Estimates only: a machine-learned model predicted what each named method would give, and no value below is a calculation or measurement. Some random noise has been added.

We consider interstitial Ti at the junction of Yb (fcc) and Si(110) (remark: an idealized interface), for which the ML-estimated r2SCAN bulk-to-interface segregation energy is -1.4 eV.
The predicted bulk-to-interface transfer energy (dopant energy at the best interface site minus that in the semiconductor) for interstitial Nb at the interface of RhGa on Si(111) (remark: an idealized interface), using ML-estimated r2SCAN, is -2.6 eV.
Using ML-estimated r2SCAN, we find that the interfacial segregation energy (energy at the preferred interface site, taking the semiconductor interior as zero) for the PdCu3/Si(110) heterointerface hosting the Zn interstitial (remark: an idealized interface) is -1.81 eV.
The value we adopt for the ML-estimated r2SCAN interfacial segregation energy (energy at the preferred interface site, taking the semiconductor interior as zero) of one Sb atom in place of a host Ge atom at the V3Si/Ge(110) interface (remark: an idealized interface) is -1.3 eV.
For the Sn-on-Si substitution at the interface of Si(110) with an overlayer of ScRh3 (remark: an idealized interface), ML-estimated r2SCAN gives the interfacial segregation energy (energy at the preferred interface site, taking the semiconductor interior as zero) as about -0.46 eV.
The ML-estimated r2SCAN bulk-to-interface segregation energy for an interface between GdSi2 and Si(110) containing the Zn-on-Si substitution (remark: an idealized interface) is -2.2 eV.
Note that the ML-estimated r2SCAN segregation energy (dopant energy at the best interface site minus that inside the semiconductor) for the amorphous Hf0.7Al0.3O1.59N0.18/SiGe(001) interface with an interstitial S atom (remark: an idealized interface; a learned potential made the glass) is about -1.7 eV.
Going by ML-estimated r2SCAN, the segregation energy (best interface site versus semiconductor bulk, negative values favour pile-up) for the B interstitial at the interface of Si(001) with an overlayer of V2B3 (relaxed from COD 1510956) (remark: an idealized interface) should be about -4.0 eV.
Density functional theory with ML-estimated r2SCAN puts the segregation energy (negative when the best interface site is more stable than a site inside the semiconductor) for substitutional Al at the plane of contact between Cr (bcc) and Si(001) (remark: an idealized interface) at about -1.48 eV.
For the segregation energy for one Ni atom in an interstitial position at the interface that Si(110) forms with Hf2Cu (relaxed from COD 1524980) (remark: an idealized interface), the ML-estimated r2SCAN value is -1.5 eV.
Entry for substitutional Ga located at the SiGe(110)/NiSi boundary (remark: an idealized interface): ML-estimated r2SCAN segregation energy per atom (most stable interface position minus a position inside the semiconductor) = 0.1 eV.
The ML-estimated r2SCAN value of the dopant segregation energy (positive if the dopant prefers the semiconductor interior to every interface site) for a single S atom replacing Si at the Si(111) face beneath a layer of NbGe2 (CrSi2 type) (remark: an idealized interface) is -2.4 eV.
According to ML-estimated r2SCAN, the interface segregation energy (lowest-energy interface site minus semiconductor bulk site) for substitutional Sb on the Si site at the interface that Si(110) forms with NbGe2 (remark: an idealized interface) equals -0.89 eV.
The short answer is that the ML-estimated r2SCAN energy of segregation (dopant at the optimal interface site minus dopant in the semiconductor) for P on a host lattice site at the buried interface of YSe-covered Si(001) (remark: an idealized interface) is -0.86 eV.
Here the segregation energy (negative when the best interface site is more stable than a site inside the semiconductor) for a substitutional P atom placed at the Pt-on-Ge(110) interface (remark: an idealized interface) is given by ML-estimated r2SCAN as about -1.2 eV.
